Estimated by a model fitted to DFT

Compound & Symmetry & Case & Method & Remark & Result \\
\hline
cubic diamond (C) & - & nearest-neighbor pair of a V_C vacancy and Se substituting for C & ML-predicted HSE06 & shallow levels aren't counted & energy of the 0/-1 transition above the valence band top 3.37 eV \\
zircon, ZrSiO4 & - & mobile interstitial S with charge 0 & surrogate r2SCAN & - & migration energy 0.48 eV \\
wurtzite AlN & P63mc & As on Al's site next to interstitial Cl & estimated HSE06 & - & binding energy when E_F lies at the conduction band's bottom 0.21 eV \\
monoclinic HfO2 & - & In in place of one Hf atom beside a B_Hf substitution & surrogate HSE06 & - & energy released by the reaction B_Hf(-1) + In_Hf(-1) → B_Hf–In_Hf(-2) 0.12 eV \\
InGaZnO4 & P2/m & complex of an Al atom occupying a Zn site and substitutional Zr on the In sublattice, an ordered alloy & ML-estimated HSE06 & - & binding energy of the pair in charge state +2 -0.21 eV \\
bixbyite In2O3 & - & S_O substitution beside F replacing an O atom & ML-predicted HSE06 & - & pair binding energy at total charge +1 0.17 eV \\
zinc-blende GaAs & F-43m & nearest-neighbour pair of the N-on-As substitution and substitutional Nb on the Ga site & ML-HSE06 & - & charge-conserving binding energy for N_As(0) + Nb_Ga(+1) → N_As–Nb_Ga(+1) 0.21 eV \\
cubic Y2O3 & - & Ca_Y-W_Y pair & surrogate HSE06 & - & fixed-charge binding energy (q = -2) -0.09 eV \\
4H-SiC & - & Si on C's site next to interstitial Co & ML-predicted HSE06 & shallow levels aren't counted & +2/+1 ionization level above the VBM 0.96 eV \\
sinoite (Si2N2O) & - & Cr at an interstitial site with the P_Si substitutional defect as its nearest neighbour & ML-HSE06 & shallow levels aren't counted & +3/+2 charge-state transition energy above the VBM 0.25 eV \\
α-Al2O3 & R-3c & Fe_Al-La_Al complex & ML-estimated HSE06 & shallow levels aren't counted & 0/-1 ionization level above the VBM 4.3 eV \\
wurtzite ZnO & P63mc & Zr-on-Zn substitution with an interstitial Fe atom as its nearest neighbour & estimated HSE06 & shallow levels aren't counted & ε(+2/+1) above the valence band maximum 2.46 eV \\
Sc2O3 & Ia-3 & vacancy-assisted Ni on Sc sites (with V_Sc) [-2], bixbyite & ML-estimated r2SCAN & - & migration barrier 2.43 eV \\
BeO & P63mc & +2 state of mobile interstitial Ba, wurtzite & ML-predicted HSE06 & - & energy barrier for diffusion (excluding formation) 1.89 eV \\
monoclinic ZrO2 & P21/c & nearest-neighbor pair of Ge substituting for Zr and C at a Zr site & estimated HSE06 & shallow levels aren't counted & 0/-2 level, VBM-referenced 3.61 eV \\
TiO2 & I41/amd & interstitial Mo diffusion, anatase, charge +3 & ML-predicted r2SCAN & - & diffusion barrier 1.43 eV \\